Estimates, from a fitted model

ML-estimated band gap (Ca3.03Tb0.97Bi3): 0.33 electron-volts
It is known that the tin manganese sulfide Sn0.1Mn0.9S2 [Pa-3] has an ML-estimated band gap of 2.04 eV.
HgGa4As4Se? ML-estimated energy gap is 0.33 electronvolts.
Inset: TbGaO3; ML-estimated E_g = 5.52 electron-volts.